Compound & Space group & Theory & Formation energy [eV/atom] \\
\hline
B2 Ge2 S3 Sc4 Se8 & I4̄, No. 82 & ML-r²SCANh & -1.16 \\